Si (001)/Fe5Si3 interface, with Te segregation; ML-r²SCAN with HSE06 band edges (remark: this method failed a lab check); hole injection barrier 0.72 eV
GaP (110)/Pd5B2 interface; ML-r²SCAN with HSE06 band edges (remark: this method failed a lab check); hole injection barrier 0.91 eV
diamond (111)/AgZn interface; ML-r²SCAN with HSE06 band edges (remark: this method failed a lab check); hole injection barrier 1.14 eV
c-BN (001)/HfSn interface; ML-r²SCAN with HSE06 band edges (remark: this method failed a lab check); hole injection barrier 2.73 eV
InGaAs2 (001)/Zr3Ir interface; ML-r²SCAN with HSE06 band edges (remark: this method failed a lab check); hole injection barrier 0.71 eV
AlGaSb2 (110)/CoPt3 interface; ML-r²SCAN with HSE06 band edges (remark: this method failed a lab check); hole injection barrier 0.35 eV
AlGaN2 (0001)/Co2Si interface; ML-r²SCAN with HSE06 band edges (remark: this method failed a lab check); hole injection barrier 2.45 eV
β-Ga2O3 (-201)/YIr interface; ML-r²SCAN with HSE06 band edges (remark: this method failed a lab check); hole injection barrier 4.43 eV
Pd2Si on diamond(001); ML-r²SCAN with HSE06 band edges (remark: this method failed a lab check); hole injection barrier 0.79 eV
GaN (0001)/Ti3Au interface; ML-r²SCAN with HSE06 band edges (remark: this method failed a lab check); hole injection barrier 2.59 eV
Si (001)/Nb3Ir interface, with In segregation; ML-r²SCAN with HSE06 band edges (remark: this method failed a lab check); hole injection barrier 0.68 eV
InAlAs2 (001)/Ta3B4 interface; ML-r²SCAN with HSE06 band edges (remark: this method failed a lab check); hole injection barrier 0.77 eV
LaIr5 on InP(110); ML-r²SCAN with HSE06 band edges (remark: this method failed a lab check); hole injection barrier 1.10 eV
Si (110)/LaPd3 interface, with W segregation; ML-r²SCAN with HSE06 band edges (remark: this method failed a lab check); hole injection barrier 0.55 eV
RuGa on GaN(10-10); ML-r²SCAN with HSE06 band edges (remark: this method failed a lab check); hole injection barrier 2.01 eV
CdTe (110)/Hf2Pd interface; ML-r²SCAN with HSE06 band edges (remark: this method failed a lab check); hole injection barrier 1.28 eV
AlSb (001)/ErPt3 interface; ML-r²SCAN with HSE06 band edges (remark: this method failed a lab check; 4f levels left out); hole injection barrier 0.56 eV
BAs (110)/ErSb interface; ML-r²SCAN with HSE06 band edges (remark: this method failed a lab check; 4f levels left out); hole injection barrier 0.33 eV
SiGe (110)/ZrIr2 interface; ML-r²SCAN with HSE06 band edges (remark: this method failed a lab check); hole injection barrier 0.39 eV
Si (110)/CrSi interface, with Te segregation; ML-r²SCAN with HSE06 band edges (remark: this method failed a lab check); hole injection barrier 0.87 eV
HfRu on SiGe(110); ML-r²SCAN with HSE06 band edges (remark: this method failed a lab check); hole injection barrier 0.45 eV
Nb3Os on GaN(0001); ML-r²SCAN with HSE06 band edges (remark: this method failed a lab check); hole injection barrier 2.49 eV
VRh3 on 4H-SiC(000-1); ML-r²SCAN with HSE06 band edges (remark: this method failed a lab check); hole injection barrier 1.91 eV
Er3Si5 on c-BN(110); ML-r²SCAN with HSE06 band edges (remark: this method failed a lab check; 4f levels left out); hole injection barrier 3.25 eV
β-Ga2O3 (100)/HfAl3 interface; ML-r²SCAN with HSE06 band edges (remark: this method failed a lab check); hole injection barrier 4.23 eV
diamond (110)/HfAl3 interface; ML-r²SCAN with HSE06 band edges (remark: this method failed a lab check); hole injection barrier 0.95 eV
InGaAs2 (110)/LaPd5 interface; ML-r²SCAN with HSE06 band edges (remark: this method failed a lab check); hole injection barrier 0.52 eV
Hf5Ge3 on ZnO(000-1); ML-r²SCAN with HSE06 band edges (remark: this method failed a lab check); hole injection barrier 2.42 eV
c-BN (110)/TiC interface; ML-r²SCAN with HSE06 band edges (remark: this method failed a lab check); hole injection barrier 2.61 eV
ZrNi3 on GaP(001); ML-r²SCAN with HSE06 band edges (remark: this method failed a lab check); hole injection barrier 1.16 eV
Ga2AsSb (110)/LaPt5 interface; ML-r²SCAN with HSE06 band edges (remark: this method failed a lab check); hole injection barrier 0.19 eV
WNi4 on 6H-SiC(0001); ML-r²SCAN with HSE06 band edges (remark: this method failed a lab check); hole injection barrier 1.59 eV